Estimates, from a fitted model

ML-estimated Debye θ [K]:
Sm3Ir4Si4: 299
Co2Fe3(PO)2: 437
Ca0.95Ba0.05Zn2Sb2: 231
Ho2SiCNi2: 329
Nb0.33Ta0.67Si2: 584
Hf2Sb: 207
GaZn2: 309
Bi0.94Ga0.06: 113
LaRhSi: 210
Fe2Te2H4C15O6: 240
Fe(SbSe2)2: 176
cubic TaGaCu2 (Fm-3m, No. 225): 263
EuRh0.04Ir0.96Si3: 319
GdGe2Ag2: 262
Si4B5: 939
W8Pd9.6GaGe35.4: 329
tetragonal Sr2ZnTe0.37W0.63O6 (I4/m, No. 87): 369
Co0.8Fe1.2CrGa: 417
BaCrAs2Ru (I4/mmm): 256
WSi: 491
CuTe0.47Rh2Se3.53: 194
VAgPdO4: 266
ScRhCo2Sb2: 308
Gd4ZnOs: 197
LaCo2Al9: 482
Mn2.66Rh4.8Mg0.2B2: 370
Cu2RhW: 340
MgAl2Se2O2: 385
BaSn2.83In0.17: 185
YbGa3: 260
MgSnSb2: 218
CeMnGe3: 270